Estimated by a model fitted to DFT

estimated r2SCAN+rVV10 gives the PtSb (10-11)/K<sub>2</sub>PdCl<sub>6</sub> (110) interface (remark: this method failed a lab check: work of separation) a W<sub>sep</sub> of 0.9 J/m^2.
estimated r2SCAN+rVV10 predicts that the LaCuO<sub>3</sub> (01-12)/Ru<sub>5</sub>Si<sub>3</sub> (010) interface has a W<sub>sep</sub> of 4 J/m^2.
estimated r2SCAN+rVV10 gives I41/a SrMoO4(001) on P-4m2 AlInAs2(001) [zincblende (100)] a W<sub>sep</sub> of 0.4 J/m^2.
estimated r2SCAN+rVV10 predicts that Mg(0001) on PdSi(011) (MnP structure) (remark: this method has passed no lab check, and failed one on pairs that react) has a W<sub>sep</sub> of 2 J/m^2.
estimated r2SCAN+rVV10 predicts that the TbTe (100)/ThNiSn (100) interface (remark: this method failed a lab check: work of separation) has a W<sub>sep</sub> of 1.2 J/m^2.
estimated r2SCAN+rVV10 gives Hf(0001) on SnO2(101) (rutile structure) (remark: this method failed a lab check: a work of adhesion's change between two substrates) a W<sub>sep</sub> of 6.2 J/m^2.
estimated r2SCAN+rVV10 gives Pnma Co2Si(101) on Ibam V6Si5(011) a W<sub>sep</sub> of 4.5 J/m^2.
estimated r2SCAN+rVV10 predicts that the VB<sub>2</sub> (10-12)/SrSn (001) interface has a W<sub>sep</sub> of 2.3 J/m^2.